ML estimates for real and hypothetical materials (not first-principles results).

We ran ML-HSE06 on an O-on-P substitution in rhodium diphosphide (P21/c) (remark: further charges may be stable) and found that its (0/1+) thermodynamic transition level above the valence band edge is 0.5 eV.
We ran ML-HSE06 + SOC on the Zn0.125Cd0.875Te–Hg0.25Cd0.75S0.0625Te0.9375 heterointerface, (001) orientation, at the in-plane lattice constant of CdTe (remark: this method failed a lab check) and found that its CBO (Hg0.25Cd0.75S0.0625Te0.9375 − Zn0.125Cd0.875Te) is -0.4 eV.